{"compound": "C4H11NO2S", "space_group": "C2/c", "method": "ML-r2SCAN+rVV10", "E_f [eV/atom]": -0.36}